{"compound": "YSc4Rh5 intermetallic", "space_group": "No. 123", "method": "ML-r²SCAN", "predicted band gap [eV]": 0.00}
{"compound": "chromium cobalt tin oxide Cr2CoSnO6", "space_group": "No. 166", "method": "ML-r²SCAN+U+rVV10", "predicted band gap [eV]": 2.00}
{"compound": "Cs2KAlBi2 intermetallic", "space_group": "No. 72", "method": "ML-r²SCAN+rVV10", "predicted band gap [eV]": 0.81}
{"compound": "Mg2Zn3TeS4", "space_group": "No. 160", "method": "ML-r²SCAN", "predicted band gap [eV]": 1.00}
{"compound": "La2YZrAs4", "space_group": "P2/m", "method": "ML-r²SCAN", "predicted band gap [eV]": 0.00}
{"compound": "Sc5Co2Cu", "space_group": "P-3", "method": "ML-r²SCAN", "predicted band gap [eV]": 0.00}
{"compound": "EuAg2Fe3", "space_group": "P6/mmm", "method": "ML-r²SCAN", "predicted band gap [eV]": 0.00}
{"compound": "W5Fe", "space_group": "P42/mnm", "method": "ML-r²SCAN", "predicted band gap [eV]": 0.00}